{"formula": "monoclinic CdMg2Se3", "sg": "C2/c", "xc": "ML-HSE", "refractive index": 2.58}
{"formula": "tetragonal magnesium tungsten oxide (MgWO4)", "sg": "I41/a", "xc": "ML-r²SCAN+U, of the electrons alone, at long wavelengths", "refractive index": 1.98}
{"formula": "monoclinic AgTlScLaSe4", "sg": "P21", "xc": "ML-HSE", "refractive index": 2.80}
{"formula": "Cs2SnAs2", "sg": "Ibam", "xc": "ML-r²SCAN and r²SCAN+rVV10", "refractive index": 2.42}
{"formula": "orthorhombic V7Mg3SbSe10", "sg": "Amm2", "xc": "ML-r²SCAN", "refractive index": 3.41}
{"formula": "monoclinic Sn5CaBa2P2O18", "sg": "P21", "xc": "ML-HSE", "refractive index": 1.80}
{"formula": "BaNaLiGe", "sg": "F-43m", "xc": "ML-HSE", "refractive index": 3.92}
{"formula": "triclinic Hg2GeTe3", "sg": "P1", "xc": "ML-HSE", "refractive index": 3.60}
{"formula": "monoclinic Ni3Ta2Sr8O19", "sg": "P21", "xc": "ML-r²SCANh, of the electrons alone, at long wavelengths", "refractive index": 2.18}
{"formula": "hexagonal V2Ba4O9", "sg": "P63/m", "xc": "ML-r²SCAN", "refractive index": 1.93}
{"formula": "trigonal OsCrMnCa2O12", "sg": "P-31c", "xc": "ML-HSE", "refractive index": 2.18}
{"formula": "tetragonal AlInCu2Se4", "sg": "I-42m", "xc": "ML-r²SCAN", "refractive index": 2.96}
{"formula": "cubic sodium bromide (NaBr)", "sg": "Fm-3m", "xc": "ML-r²SCAN and r²SCAN+rVV10", "refractive index": 1.657}
{"formula": "hexagonal YbSrGe4N7", "sg": "P63mc", "xc": "ML-r²SCAN and HSE06", "refractive index": 2.24}
{"formula": "rhombohedral BiBaH6", "sg": "R-3m", "xc": "ML-HSE", "refractive index": 2.30}
{"formula": "monoclinic C4H8F2TiO2", "sg": "C2/c", "xc": "ML-HSE", "refractive index": 1.613}